Machine-learning estimates, not calculations

Compound & Functional & Remark & Work of separation W$_{sep}$ [J m-2] \\
\hline
cubic iridium(110) covered by cubic silver(111) & surrogate r2SCAN+rVV10 & - & 3.18 \\
orthorhombic beryllium silicon nitride (100) covered by cubic ScRh$_3$(111) & surrogate r2SCAN+rVV10 & this method failed a lab check: work of separation & 3.29 \\
cubic yttrium hexaboride (110) covered by hexagonal palladium silicide (10-10) & surrogate r2SCAN+rVV10 & - & 2.52 \\
trigonal MgBe$_2$N$_2$(10-11) covered by cubic silver(111) & surrogate r2SCAN+rVV10 & this method failed a lab check: work of separation & 0.72 \\
cubic barium selenide (100) covered by cubic potassium bromide (110) & surrogate r2SCAN+rVV10 & - & 0.37 \\
cubic Co$_2$FeAl(111) covered by hexagonal scandium monotelluride (10-10) & surrogate r2SCAN+rVV10 & - & 2.15 \\
trigonal lanthanum oxide (0001) covered by tetragonal Ta$_5$Ge$_3$(110) & surrogate r2SCAN+rVV10 & this method failed a lab check: work of separation & 2.21 \\
orthorhombic strontium pyrotantalate (010) covered by hexagonal Hf$_5$Si$_3$(10-10) & surrogate r2SCAN+rVV10 & this method failed a lab check: work of separation & 2.16 \\
hexagonal lithium nitride (10-10) covered by cubic ScPt$_3$(110) & surrogate r2SCAN+rVV10 & this method failed a lab check: work of separation & 2.36 \\
P-3m1 NiTe2(0001) on Fm-3m Mg2Si(111) & surrogate r2SCAN+rVV10 & this method failed a lab check: work of separation & 0.72 \\
rhombohedral Ca$_2$Pt$_3$O$_8$(0001) covered by tungsten(100) [Im-3m] & surrogate r2SCAN+rVV10 & this method failed a lab check: work of separation & 3.89 \\
hexagonal ThIr$_5$(11-21) covered by orthorhombic ditungsten carbide (111) & surrogate r2SCAN+rVV10 & - & 4.9 \\
cubic SnF$_3$(100) covered by tetragonal Y$_2$BiO$_2$(001) & surrogate r2SCAN+rVV10 & this method failed a lab check: work of separation & 3.35 \\
orthorhombic thorium diselenide (100) covered by cubic magnesium stannide (110) & surrogate r2SCAN+rVV10 & - & 0.7 \\
Fm-3m Al(111) on Pnma PbCl2(001) & surrogate r2SCAN+rVV10 & this method failed a lab check: work of separation & 0.45 \\
hexagonal cadmium sulfide (10-10) covered by cubic Co$_2$FeAl(100) & surrogate r2SCAN+rVV10 & this method failed a lab check: work of separation & 1.75 \\